# Learned estimates of DFT results for known or invented materials (not calculations)

Q: What does ML-HSE06 hybrid DFT give for SrGe2As2 [R-3m]?
A: The predicted bandgap is 0.00 eV.

Task: estimate the ML model of an optimally tuned hybrid with spin-orbit coupling result for Ag2GdAlO4 [P-3m1].
Answer: predicted bandgap 3.28 eV

Q: What does ML-HSE06 hybrid DFT give for Ba7RaH32O24 [Cmc21]?
A: The predicted bandgap is 5.90 eV.

Q: What does ML-HSE06 hybrid DFT give for Na2BeInS4 [P2/m]?
A: The predicted bandgap is 0.00 eV.